Surrogate-model predictions

compound, method, remark, work of separation [J/m²]
Sb2Te2Se(0001) [R-3m]/YScO3(110) [Pnma] junction, ML-predicted r2SCAN+rVV10, -, 0.35
Pt(110) [Fm-3m]/Ho(0001) [P6_3/mmc] junction, ML-predicted r2SCAN+rVV10, -, 5.65
TiS3(001) [P2_1/m]/LaYO3(001) [Pnma] junction, ML-predicted r2SCAN+rVV10, -, 0.62
YB2(10-10) [P6/mmm]/WSi2(001) [I4/mmm] junction, ML-predicted r2SCAN+rVV10, -, 4.37
Mg2Ge(111) [Fm-3m]/GeSe(001) [Pnma] junction, ML-predicted r2SCAN+rVV10, -, 0.51
NbSe2(0001) [P6_3/mmc]/TiRe(111) [Pm-3m] junction, ML-predicted r2SCAN+rVV10, -, 2.51
BaZnO2(01-12) [P3_121]/CuI(100) [F-43m] junction, ML-predicted r2SCAN+rVV10, -, 0.87
P6222 NbSi2(0001) on R-3 NaBiO3(0001), ML-predicted r2SCAN+rVV10, this method failed a lab check: work of separation, 4.47